Surrogate-model predictions for known or invented materials.

crystal; space group; system; functional; remark; result
amorphous Hf51Si29Al20 oxide; -; -; ML-r²SCAN with HSE06's shift; "a learned potential made the glass; this method failed a lab check"; predicted Tauc-plot optical bandgap 5.86 eV
Y2ThN2(0001) surface; #166; -; ML-DFT (r2SCAN); -; vacuum work function 3.81 eV
P41212 TeO2(110) on C2/m As2Te3(001); -; -; ML-r²SCAN+rVV10; this method failed a lab check; W_sep 0.31 J/m2
Li4AlIn3Se8; #155; -; ML-DFT (r2SCAN); -; electronic dielectric permittivity ε_el (r2SCAN meta-GGA) 5.64
Y3O3S; #148; at 300 K; ML-DFT (r2SCAN); -; κ_L (isotopically pure) 12.9 W m-1 K-1
Nb(110) bonded to PbO(001); -; -; ML-r²SCAN+rVV10 with HSE06 band edges; -; φ_Bn 0.52 eV
TaVO3F4; #89; -; ML-r²SCAN+U; -; bulk modulus B_0 30.9 GPa
amorphous Ta46Al38Ni16 oxide; -; -; ML-DFT (r2SCAN); a learned potential made the glass; static dielectric constant 13.3
Ga0.75In0.25Sb/In0.875Al0.125As0.75P0.25 interface on GaSb(110); -; -; ML-HSE06 + SOC; this method failed a lab check; valence band lineup (In0.25Ga0.75Sb measured from In0.875Al0.125As0.75P0.25) 0.80 eV
Ca3Al3NbGe2O14; #150; calcium hopping between interstitial positions, ion charge: 2, path: the easiest; ML-r²SCAN on a learned potential's paths; -; E_mig 0.40 eV
CaTi3CdO8; P1; -; ML-r²SCANh; -; static dielectric constant κ 33.1
In0.25Al0.625Ga0.125Sb/In0.5Al0.375Ga0.125As interface on GaSb(001); -; -; ML-HSE06 + SOC; this method failed a lab check; conduction band lineup (In0.5Al0.375Ga0.125As measured from In0.25Al0.625Ga0.125Sb) -0.94 eV
non-crystalline Si24B73H3 (mass density 2.212 g cm⁻³); -; -; ML-r²SCAN+rVV10; a learned potential made the glass; formation energy per atom (E_form) 0.27 eV atom⁻¹
Ag3In; #139; In–Ag antisite pair, charge: 0; ML-DFT (r2SCAN); -; close anti-site pair energy 0.31 eV
KOs(PO4)2; #148; Os–P antisite pair, charge: 0; ML-DFT (r2SCAN); -; close anti-site pair energy 3.08 eV
gallium tantalate (GaTaO4); #65; (201) surface; ML-r²SCAN+rVV10; -; surface energy per unit area 1.27 J/m2
Cd7Mn11O24; #1; -; ML-r²SCAN+U; -; bulk modulus B_0 148 GPa
tetragonal Ba2OTe(001) on top of trigonal SiO2(10-11), lattice match 3; -; -; ML-r²SCAN+rVV10 with HSE06 band edges; -; valence band lineup (Ba2OTe measured from SiO2) 3.73 eV
film of a-Al0.7Ca0.3O1.35 on SiGe3; -; -; ML-r²SCAN with hybrid band edges; "a learned potential made the glass; this method failed a lab check"; conduction band offset (CBO, Al0.7Ca0.3O1.35 relative to SiGe3) 2.49 eV
MoCrCo12; #11; Co–Mo antisite pair, charge: 0; ML-DFT (r2SCAN); -; close anti-site pair energy -0.31 eV
Fe3Ge2Bi7S19; #54; -; ML-r²SCAN+rVV10; -; average LTC at 300 K excluding isotope scattering, from r2SCAN Boltzmann transport calculations 0.84 W m-1 K-1
YMoRe2; #225; -; ML-DFT-PBEsol; -; shear modulus μ 69 GPa
amorphous Y56Nb19Ga14Ta11 oxide; -; -; ML-r²SCAN+rVV10; a learned potential made the glass; formation energy per atom (E_form) -3.37 eV atom⁻¹
Ag2CdGeS4; #33; gallium replacing germanium (GaGe); an ML model of the study of a defect (r²SCAN, against HSE06's band edges); further charges may be stable; mid-gap defect formation energy in the most favourable chemical-potential limit 0.29 eV
Hf5Ta5In3Sb3(113) surface; #42; -; ML-DFT (r2SCAN); -; vacuum work function 4.15 eV
HfNi3P4O15; #4; -; ML-hybrid DFT (HSE06); -; predicted energy gap 5.28 eV
InAs/Ga0.875In0.125As interface on In0.625Al0.375As(001); -; -; ML-HSE06 + SOC; this method failed a lab check; conduction band lineup (In0.125Ga0.875As measured from InAs) 0.25 eV
CsRbGa2I8; #156; -; ML-r²SCAN+rVV10; -; effective mass of electrons 0.61 m_0
non-crystalline As23Sb19S49Te9; -; -; ML-r²SCAN+D3; a learned potential made the glass; formation energy per atom (ΔE_f) -0.09 eV atom⁻¹
Sr3PdSn3; #12; -; ML-DFT (r2SCAN); -; predicted energy gap 0.00 eV
Ba3NpAl3O12; #216; -; ML-DFT (r2SCAN); -; formation enthalpy -2.97 eV atom⁻¹
V2ZnGaRu4; #123; -; ML-DFT (r2SCAN); -; bulk modulus B_0 252 GPa